CoAl(110) on Ti2N(111) (anti-rutile structure) | ML-r²SCAN+rVV10 (remark: this method failed a lab check) | separation work: 3.11 J m-2
K2HfF6 (space group C2/c) | ML-r2SCAN meta-GGA | modulus of elasticity in shear: 23.7 GPa